Calculated results with some random noise added

We ran approximate HSE06 on a nearest-neighbor pair of a V_O vacancy and C in place of one Al atom in α-Al2O3 (remark: C_Al–v_O can rearrange into a lower defect) and found that its binding energy with pair and constituents neutral is 1.99 eV.

When the nearest-neighbour pair of a single Lu atom replacing Hf and the Ti_Hf substitutional defect in baddeleyite-type HfO2 is calculated with approximate HSE06, the thermodynamic -2/-3 level above the valence band is 5.36 eV.